Surrogate-model predictions

We ran surrogate r2SCAN on diffusion of the Ca_Zr-v_Zr complex in monoclinic ZrO2 in P2_1/c (charge state -6) and found that its migration barrier is 2.45 eV.